Estimates for ideal, clean interfaces

Formula & Theory & Remark & Work per unit area to separate the interface into two free surfaces [J m-2] \\
\hline
orthorhombic YF3(010)/monoclinic BaBiO3(111) & ML-estimated r²SCAN+rVV10 & - & 0.97 \\
cementite-type Cr3C(001)/scheelite HfGeO4(001) & ML-estimated r²SCAN+rVV10 & this method failed a lab check: work of separation & 2.75 \\